melt-quenched amorphous La0.51Si0.33Ti0.1Al0.06O1.715 | ML-HSE (remark: a learned potential made the glass) | estimated bandgap with tail states 5.1 eV
amorphous Al57Y28La9Si6 oxide | ML-HSE (remark: a learned potential made the glass) | estimated bandgap with tail states 5.3 eV
melt-quenched amorphous Ge0.21Sb0.09Se0.7 | ML-HSE (remark: a learned potential made the glass) | estimated E_g (without band tails) 2.2 eV
amorphous As17Sb23Ge11Se49 | ML-HSE (remark: a learned potential made the glass) | estimated E_g (without band tails) 1.8 eV
melt-quenched amorphous Al0.71Si0.16Y0.13O1.58 | ML-HSE (remark: a learned potential made the glass) | estimated bandgap with tail states 5.4 eV
amorphous S65Ta20Y15 oxide | ML-r²SCAN (remark: a learned potential made the glass) | estimated bandgap with tail states 3.7 eV
melt-quenched amorphous Pb0.51Te0.43Se0.06 | ML-r2SCAN+D3 (remark: a learned potential made the glass) | estimated E_g (without band tails) 1.3 eV
melt-quenched amorphous SiMgTiOxNy (Si:Mg:Ti = 47:41:12, O:N = 69:31) | ML-HSE (remark: a learned potential made the glass) | estimated bandgap with tail states 3.4 eV